Predictions of a model fitted to DFT for materials that may not exist (not simulated directly):

Calculations on BiLuO3/BaTi0.25Ge0.75O3 on SrTiO3(001) with an ML model of a dielectric-dependent hybrid + SOC (remark: this method failed a lab check) yield a VBO (BiLuO<sub>3</sub> − BaTi<sub>0.25</sub>Ge<sub>0.75</sub>O<sub>3</sub>) of 1.26 eV.